Every entry in this file is a machine-learned estimate of what the listed functional would return, not a calculated or measured result. Some random noise has been added.

For interstitial sodium at the junction of Ni3Ge (Cu3Au type) and Si(110) (remark: an idealized interface), ML-r²SCAN gives the interfacial dopant segregation energy as -1.8 eV.
The ML-r²SCAN result for the bulk-to-interface segregation energy of an interstitial sulfur atom where Pb meets Si(001) (remark: an idealized interface) is -2.8 eV.
What does ML-r²SCAN give for the segregation energy (dopant energy at the best interface site minus that inside the semiconductor) of the Pb/Si(001) interface with the platinum interstitial (remark: an idealized interface)? about -1.93 eV.
Our ML-r²SCAN estimate of the interface segregation energy (referenced to the dopant inside the semiconductor, negative if the best interface site attracts it) for the Ba/Si(001) heterointerface hosting nitrogen on the Si sublattice (remark: an idealized interface) is about -1.77 eV.
For the segregation energy for the GdSi2/Si(001) interface with a substitutional beryllium atom (remark: an idealized interface), the ML-r²SCAN value is -1.41 eV.
Result for aluminum on a host lattice site sitting between the NbPt2 (relaxed from COD 1523673) film and the Si(110) surface (remark: an idealized interface), ML-r²SCAN level, segregation energy per atom (most stable interface position minus a position inside the semiconductor): -1.7 eV.
With ML-r²SCAN, the best-site segregation energy for an interstitial zirconium atom located at the Si(001)/Zr3In boundary (remark: an idealized interface) is about -2.9 eV.
The predicted segregation energy (energy change on moving the dopant from inside the semiconductor to its most stable interface site) for an extra vanadium atom between lattice sites at the interface of Ge(110) with an overlayer of Re (remark: an idealized interface), using ML-r²SCAN, is -3.3 eV.
For the Ta2B/Si(111) heterointerface hosting substitutional antimony (remark: an idealized interface), we find the ML-r²SCAN interface segregation energy to be -0.8 eV.
In ML-r²SCAN, the best-site segregation energy (interface minus semiconductor interior) associated with aluminum on a host lattice site at the interface of Ti2Pd on SiGe(001) (remark: an idealized interface) is -1.4 eV.
The ML-r²SCAN data give the best-site segregation energy for an interface between Ni2Ge (Co2Si type) and Ge(110) containing interstitial chlorine (remark: an idealized interface) as -3.09 eV.
If you need the interface segregation energy for one antimony atom in place of a host Si atom at the interface that SiGe3(001) forms with a-Ta0.8Zr0.2O2.4 (remark: an idealized interface; a learned potential made the glass), ML-r²SCAN gives about -0.6 eV.
We report the ML-r²SCAN dopant segregation energy (best interface site relative to the semiconductor interior, negative if the interface is preferred) for the phosphorus-on-Ge substitution at the interface that Ge(001) forms with CaSi (remark: an idealized interface) as about -1.3 eV.
The table lists the ML-r²SCAN segregation energy for palladium at an interstitial site at the boundary between Si(110) and a film of Mo3Si (A15) (remark: an idealized interface) as -2.48 eV.
If you need the energy of segregation (dopant at the optimal interface site minus dopant in the semiconductor) for the palladium interstitial placed at the Yb-on-Si(110) interface (remark: an idealized interface), ML-r²SCAN gives -2.4 eV.
